Surrogate-model predictions

Cr(110) on Nb2C(01−11) (anti-CdI2 structure) | surrogate r2SCAN+rVV10 (remark: this method has passed no lab check, and failed one on pairs that react) | interface separation energy 4.08 J m⁻²